| Formula | Symmetry | System | Theory | Remark | Result |
|---|---|---|---|---|---|
| Te | I4/mmm | dilute Mn solute | ML-r²SCAN | - | heat of solution from its element -0.9 eV |
| Tb<sub>2</sub>FeNiC<sub>2</sub> | P4<sub>2</sub>/mnm | - | ML-r²SCAN | 4f levels left out | estimated band gap 0.0 eV |
| a-(HfO<sub>2</sub>)<sub>0.91</sub>(CaO)<sub>0.09</sub> | - | - | ML-r²SCAN+rVV10 | a learned potential made the glass | formation energy -3.7 eV/atom |
| a-(La<sub>2</sub>O<sub>3</sub>)<sub>0.626</sub>(SrO)<sub>0.374</sub> | - | - | ML-r²SCAN | a learned potential made the glass | static dielectric constant 23 |